Estimates, from a fitted model

Each compound, then its ML-estimated incompressibility [GPa]
Ce4N is 45
Co4YGe12 is 120
Fe2PdCl8 is 16
Co15Si4 is 210
Ga6As is 55
NiPdTi is 170
PbTa1.8Sb0.2Bi2O9 is 100
CaSr2Si2O7 is 100
Ba3Ta0.05Nb0.95MoO8.5 is 69
SrNi5Sb3 is 100
Pt3GdB is 180
B3PtI (R3m, No. 160) is 79
In0.4042Al0.1348Ta3Se4 is 90
NiBa2SeO6 is 90
Fe3Te2 is 47
Sn0.06Ti0.94O2 is 200